Q: What does ML-r2SCAN give for GaNi2F (space group #9)?
A: The 11 component of the elastic stiffness tensor in Voigt notation is 173 GPa.

Q: What does ML-r2SCAN give for ZrRhNiGa (space group #119)?
A: The 11 component of the elastic stiffness tensor in Voigt notation is 203 GPa.